Learned estimates of DFT results for materials that may not exist (not calculations)

Within ML-r2SCAN+rVV10, rhombohedral RbLaS₂ (0001) on top of tetragonal K₂HgO₂ (110) (remark: this method failed a lab check) is found to have an ideal work of separation of 0.22 J/m^2.
Within ML-r2SCAN+rVV10, cubic ScAl₃ (111) on top of cubic SrO (100) (remark: this method failed a lab check) is found to have an ideal work of separation of 0.90 J/m^2.
Within ML-r2SCAN+rVV10, P4/nmm PrOBr(001) on Cc Cu2SnS3(010) (remark: this method failed a lab check) is found to have an ideal work of separation of 0.23 J/m^2.
orthorhombic NiSi (001) on top of monoclinic Ba₃As₁₄ (010) was studied in ML-r2SCAN+rVV10 (remark: this method failed a lab check), where its ideal work of separation equals 1.25 J/m^2.
Within ML-r2SCAN+rVV10, monoclinic ZrSe₃ (001) on top of orthorhombic TlF (100) (remark: this method failed a lab check) is found to have an ideal work of separation of 0.27 J/m^2.
Within ML-r2SCAN+rVV10, cubic Laves phase PrPt₂ (100) on top of fcc Cu (111), lattice match 2 (remark: this method failed a lab check) is found to have an ideal work of separation of 2.82 J/m^2.
Within ML-r2SCAN+rVV10, β-PbF₂ (110) on top of cubic Gd₂O₃ (110) (remark: this method failed a lab check) is found to have an ideal work of separation of 1.61 J/m^2.
Within ML-r2SCAN+rVV10, β-Mo₂N (001) on top of tetragonal Pb₂ZrTiO₆ (110) [perovskite (100)] (remark: this method failed a lab check) is found to have an ideal work of separation of 2.67 J/m^2.
hexagonal Co (0001) on top of cubic ZrN (100) was studied in ML-r2SCAN+rVV10 (remark: this method failed a lab check), where its ideal work of separation equals 2.71 J/m^2.
tetragonal Sn (100) on top of cubic LiBr (100) was studied in ML-r2SCAN+rVV10 (remark: this method failed a lab check), where its ideal work of separation equals 0.27 J/m^2.
Within ML-r2SCAN+rVV10, tetragonal AgGaS₂ (101) on top of monoclinic Al₂O₃ (100) (remark: this method failed a lab check) is found to have an ideal work of separation of 0.40 J/m^2.
Within ML-r2SCAN+rVV10, tetragonal MnIr (101) on top of rhombohedral NiS (101̄1) (remark: this method failed a lab check) is found to have an ideal work of separation of 2.78 J/m^2.
monoclinic Ir₄Si₅ (001) on top of orthorhombic MgB₇ (001) was studied in ML-r2SCAN+rVV10 (remark: this method failed a lab check), where its ideal work of separation equals 3.15 J/m^2.
Within ML-r2SCAN+rVV10, I4/mcm Ni2B(101) on P4/mmm NbIr(101), fit 2 (remark: this method failed a lab check) is found to have an ideal work of separation of 4.63 J/m^2.
Within ML-r2SCAN+rVV10, 1:2 ordered perovskite Ba₃MgNb₂O₉ (011̄1) on top of tetragonal TeO₂ (101) (remark: this method failed a lab check) is found to have an ideal work of separation of 1.32 J/m^2.
tetragonal BaHI (001) on top of cubic Ca₃SnO (110) was studied in ML-r2SCAN+rVV10 (remark: this method failed a lab check), where its ideal work of separation equals 0.36 J/m^2.
Within ML-r2SCAN+rVV10, fcc Au (110) on top of orthorhombic Ag₂SO₄ (011), lattice match 2 (remark: this method failed a lab check) is found to have an ideal work of separation of 1.16 J/m^2.
Within ML-r2SCAN+rVV10, rhombohedral Al₄C₃ (0001) on top of L-Mg₂NF (001), lattice match 2 (remark: this method failed a lab check) is found to have an ideal work of separation of 1.19 J/m^2.
Fm-3m LiF(100) on P63mc BeO(11-20) was studied in ML-r2SCAN+rVV10 (remark: this method failed a lab check), where its ideal work of separation equals 0.67 J/m^2.
Within ML-r2SCAN+rVV10, R-3c TeO3(01-12) on P6/mmm SrPd5(0001) (remark: this method failed a lab check) is found to have an ideal work of separation of 3.21 J/m^2.
Within ML-r2SCAN+rVV10, hexagonal Ru (0001) on top of hexagonal C (0001) (remark: this method failed a lab check) is found to have an ideal work of separation of 0.91 J/m^2.
Within ML-r2SCAN+rVV10, cubic SrN₂O₆ (100) on top of cubic LaSn₃ (100) (remark: this method failed a lab check) is found to have an ideal work of separation of 1.04 J/m^2.
Within ML-r2SCAN+rVV10, hexagonal ScB₂ (101̄1) on top of monoclinic PbTi₃O₇ (100) (remark: this method failed a lab check) is found to have an ideal work of separation of 1.46 J/m^2.
ferroelectric orthorhombic ZrO₂ (100) on top of cubic CdSe (110) was studied in ML-r2SCAN+rVV10 (remark: this method failed a lab check), where its ideal work of separation equals 0.55 J/m^2.